rhombohedral V5P3 (R-3m) by ML-r²SCAN → lead of parallel spins over the best other order -1 meV per magnetic atom
Fd-3m Ge(110) on P41212 MgAs4(101) by ML-r²SCAN+rVV10 → shortest distance across 2.41 Å
Mn2ZrTe4 (P4122), at 300 K by ML-r²SCAN → frequency below which heat is carried (90%) 66.2 cm-1
VCo4I9Br6 (R-3), at 300 K by ML-r²SCAN+U+rVV10 → four phonon percent of heat carrying phonons scattering 10.1
monoclinic Pd5Au5Al2 (C2/m) by ML-r²SCAN → mean sound speed 1.93 km/s
triclinic RuPoBr6 (P1) by ML-r²SCAN+rVV10 → estimated least direct gap 0.79 eV
SrLaRh4Ge4 (P4/mmm) by ML-r²SCAN → cohesive energy 5.19 eV/atom
orthorhombic niobium dioxide chloride (Cmcm) by ML-r²SCAN+rVV10 → hole density of states mass 6.1 m_e